In4Sb2S9 in P21/m, (010) surface | ML-r²SCAN | ionization energy 6.07 eV
Na3Ca2US6 in C2/m, (001) facet | ML-r²SCAN+rVV10 | ionization energy 3.51 eV
Cs2K3EuSbTe4Se3 in P21/c, (100) surface | ML-r²SCAN+rVV10 | ionization energy 3.20 eV
Ag2PdO3 in P63cm, (10-10) facet | ML-r²SCAN | ionization energy 5.37 eV
ScVIr2Sb2 in I-42d, (110) facet | ML-r²SCAN+rVV10 | ionization energy 4.26 eV
SrMg2As2 in P-3m1, (10-11) facet | ML-r²SCAN | ionization energy 3.93 eV
NaGaSiO4 in P63, (11-22) facet | ML-r²SCAN | ionization energy 5.96 eV
gillespite-type CaCrSi4O10, (001) facet | ML-r²SCAN | ionization energy 3.56 eV